At the ML-r2SCAN with HSE06 band edges level, Mn on V's site in V2O5 in Cc (remark: further charges may be stable) shows a charge-state transition level (0/-1) referenced to the VBM of 2.29 eV. According to ML-HSE06 hybrid DFT, the Zn₂Ni₃O₈(100) surface in C2/m, no. 12 (from the bulk band edges) has an IP of 7.96 eV.